At the ML-r2SCAN+U shifted to the HSE06 gap level, MgCa2(AsS4)2F2 (P-1, no. 2) shows a direct absorption onset at α = 1 μm⁻¹ of 3.01 eV.

At the ML-r2SCAN shifted to the HSE06 gap level, LaTaOF6 (P21) shows a direct absorption onset at α = 1 μm⁻¹ of 7.23 eV.